| Formula | Method | Specific interface energy γi [J/m²] |
|---|---|---|
| CrP2/H-terminated diamond(100) Schottky contact | ML-r²SCAN | 1.85 |
| Hf3Si2 on ZnO(10-10) | ML-r²SCAN | -2.00 |
| Re on Ge(001) | ML-r²SCAN | 1.48 |
| ScRh/GaN(0001) Schottky contact | ML-r²SCAN | 1.24 |
| VGe2/InP(110) Schottky contact | ML-r²SCAN | 1.07 |
| MoB on α-Ga2O3(0001) | ML-r²SCAN | 1.54 |
| Sm/SiGe(110) Schottky contact | ML-r²SCAN | -2.27 |
| Sc3CoC4 on InAs(110) | ML-r²SCAN | -0.13 |
| PdIn/Si(100) Schottky contact | ML-r²SCAN | 0.67 |
| HfB2 on AlSb(001) | ML-r²SCAN | 2.22 |
| Ti3Rh5 on GaAs(001) | ML-r²SCAN | 0.89 |
| NbSi2/β-Ga2O3(100) Schottky contact | ML-r²SCAN | 1.02 |
| V2B3 on AlGaN2(0001) | ML-r²SCAN | 2.13 |
| Hf2Ga3/ZnTe(001) Schottky contact | ML-r²SCAN | 0.82 |
| HfNi2Si2/Ga2AsP(001) Schottky contact | ML-r²SCAN | 1.01 |
| WIr/c-BN(001) Schottky contact | ML-r²SCAN | 4.41 |